Machine-learning estimates, not calculations

Formula; Space group; System; Functional; Result
cubic cerium dioxide; -; Li_Ce–As_Ce center; ML-estimated HSE06; binding energy (positive if they attract) (As_Ce(+1) + Li_Ce(0) → As_Ce–Li_Ce(+1)) 0.81 eV
sphalerite (zinc sulphide); -; C_i–Zr_Zn center; estimated HSE06; binding energy (positive if they attract) (Fermi level at the conduction band's bottom) 0.88 eV
gallium antimonide; -; Sc_Ga–F_Sb center; ML-predicted HSE06; binding energy (positive if they attract) (F_Sb(-2) + Sc_Ga(0) → F_Sb–Sc_Ga(-2)) 0.91 eV
monoclinic hafnia; P21/c, monoclinic; Na_i–La_Hf center; ML-estimated HSE06; binding energy (positive if they attract) (Fermi level at mid-gap) 0.37 eV